Calculated results with some random noise added

compound; space group; system; theory; remark; result
monoclinic ZrO2; -; Mg_Zr substitutional defect with one Ga atom in place of a host Zr atom as its nearest neighbour; approximate HSE06; -; binding energy (positive if they attract) (Fermi level at mid-gap) -0.18 eV
CaF2; Fm-3m; first-neighbour pair formed by Na at a site normally held by Ca and a vacancy left by a missing Ca atom; approximate HSE06; Na_Ca–v_Ca(-3) may not be converged; pair binding energy for a Fermi level at mid-gap -0.92 eV
4H-SiC; P63mc; nearest-neighbour pair of O at a site normally held by C and a single C atom replacing Si; approximate HSE06; -; fixed-charge binding energy for C_Si(0) + O_C(+1) → C_Si–O_C(+1) 2.55 eV
zinc-blende BAs; -; nearest-neighbor pair of a H_i interstitial and a vacant B site; approximate HSE06; -; Fermi-level-dependent binding energy at the valence band's top 2.01 eV
zinc-blende GaP; F-43m; complex of Zn substituting for Ga and a vacant P site; approximate HSE06; v_P can rearrange into a lower defect; binding energy associated with Zn_Ga(-1) + v_P(-1) → Zn_Ga–v_P(-2) -0.12 eV
crystalline InGaZnO4, with Ga and Zn ordered in rows; -; Sn on In's site next to Sn on In's site; approximate HSE06; -; pair binding energy for a Fermi level at the conduction band's bottom -0.7 eV
monoclinic HfO2; P21/c; single F interstitial immediately neighbouring substitutional S on the O site; approximate HSE06; "S_O–F_i can rearrange into a lower defect; the host may rearrange around F_i(0); F_i can rearrange into a lower defect"; binding energy in the neutral charge state 1.5 eV
diamond cubic Si; Fd-3m; Li atom at an interstitial site beside C in place of one Si atom; approximate HSE06; -; binding energy of the neutral pair -0.02 eV
beta-Ga2O3; C2/m; Li_Ga-Sn_Ga pair; approximate HSE06; -; equilibrium binding energy at mid-gap 0.97 eV
HfSiO4; I41/amd; nearest-neighbor pair of silicon replacing a hafnium atom and a Si_Hf substitution; approximate HSE06; "some electrons of Si_Hf–Si_Hf(-4) may be the host's own; Si_Hf–Si_Hf(-4) may not be converged"; binding energy of the -4 complex 0.36 eV
diamond; -; Mg on the C sublattice paired with the P_C substitutional defect at nearest-neighbour distance; approximate HSE06; -; binding energy (positive if they attract) (Mg_C(-2) + P_C(+1) → Mg_C–P_C(-1)) 1.6 eV
2H-WS2; P63/mmc; complex of an O_S substitution and a missing W atom; approximate HSE06; -; binding energy (positive if they attract) (O_S(0) + v_W(0) → O_S–v_W(0)) 0.42 eV
hexagonal La2O3; -; Al_La-Y_La pair; approximate HSE06; -; pair binding energy for a Fermi level at mid-gap 0.36 eV
B4 ZnO; -; Cu on Zn's site next to N on O's site; approximate HSE06; -; binding energy at E_F = mid-gap 0.52 eV
zinc-blende GaAs; F-43m; single H interstitial as a nearest neighbour of the Se-on-As substitution; approximate HSE06; -; Fermi-level-dependent binding energy at mid-gap 0.44 eV
HfZrO4; Pc; La on Hf's site next to Sc on Hf's site, an ordered alloy; approximate HSE06; -; reaction energy gain for La_Hf(-1) + Sc_Hf(-1) → La_Hf–Sc_Hf(-2) 0.08 eV
rutile SnO2; P42/mnm; Al replacing a Sn atom next to an O vacancy; approximate HSE06; -; charge-neutral pair binding energy 2.98 eV
beta-Si3N4; -; C at a Si site paired with C on the Si site; approximate HSE06; -; binding energy (positive if they attract) (C_Si(0) + C_Si(+1) → C_Si–C_Si(+1)) 0.96 eV
θ-Al2O3; -; Hf_Al-V_Al pair; approximate HSE06; -; energy lowering upon pairing, Hf_Al(+1) + v_Al(0) → Hf_Al–v_Al(+1) 0.65 eV
α-quartz SiO2; -; As occupying one Si site adjacent to a single S atom replacing O; approximate HSE06; -; association energy for As_Si(-1) + S_O(0) → As_Si–S_O(-1) 1.07 eV
wurtzite GaN; -; arsenic atom occupying a nitrogen site paired with zinc on the gallium site; approximate HSE06; As_N–Zn_Ga can rearrange into a lower defect; complex binding energy for total charge +1 1.49 eV
tetragonal SrTiO3; -; Na_Sr-V_O pair; approximate HSE06; "sensitive to the host's soft mode; the perfect host can distort, which the reference lacks"; neutral-state association energy 3.22 eV
cubic Sc2O3; Ia-3; complex of the F_O substitutional defect and Al occupying one Sc site at nearest-neighbour separation; approximate HSE06; -; stabilization energy of the pair in Al_Sc(0) + F_O(0) → Al_Sc–F_O(0) 0.29 eV
bixbyite In2O3; Ia-3; nearest-neighbor pair of substitutional Zr on the In sublattice and a Hf_In substitution; approximate HSE06; -; binding energy when E_F lies at the host's own trapped hole's level -0.54 eV
MgO; Fm-3m; N_O substitution paired with the Mg vacancy; approximate HSE06; N_O–v_Mg can rearrange into a lower defect; complex binding energy, N_O(0) + v_Mg(-2) → N_O–v_Mg(-2) 0.06 eV
rhombohedral LaAlO3; R-3c; Si substituting for Al immediately neighbouring N at a site normally held by O; approximate HSE06; -; binding energy for N_O(-1) + Si_Al(+1) → N_O–Si_Al(0) 0.26 eV
α-Ge; -; one Li atom in an interstitial position with the V_Ge defect as its nearest neighbour; approximate HSE06; the atom fills the vacancy; charge-conserving binding energy for v_Ge(-1) + Li_i(+1) → v_Ge–Li_i(0) 0.54 eV
2H-AlN; -; nearest-neighbor pair of a N_i interstitial and a Sc atom occupying an Al site; approximate HSE06; -; stabilization energy of the pair in Sc_Al(0) + N_i(0) → Sc_Al–N_i(0) 0.4 eV
SiGe, ordered as zinc blende (the real alloy is random); -; nearest-neighbour pair of the Sn_Ge substitutional defect and the P-on-Si substitution; approximate HSE06; "P_Si–Sn_Ge(+1) can rearrange into a lower defect; P_Si(+1) can rearrange into a lower defect; Sn_Ge(0) can rearrange into a lower defect"; binding energy of the pair in charge state +1 0.12 eV
bixbyite Y2O3; -; O monovacancy as a nearest neighbour of the O vacancy; approximate HSE06; -; binding energy (positive if they attract) (between neutral defects) 0.16 eV